NaSnBrF$_2$ (P2$_1$/m, #11) was studied in ML-DFT-r2SCAN, where its estimated minimum direct band gap with spin-orbit coupling equals 3.8 eV.
Ni$_5$Pd$_6$Pt (Immm, #71) was studied in ML-DFT-r2SCAN, where its cohesion energy equals 4.5 eV per atom.
Cs2Li2US4 (C2/m) was studied in ML-r²SCAN+rVV10 shifted to the HSE06 gap, where its double refraction for 589 nm light equals 0.14.
LiCd$_2$GaS$_4$ (Pmn2$_1$, #31) was studied in ML-HSE06+D3, where its cell volume per atom equals 22 A^3/atom.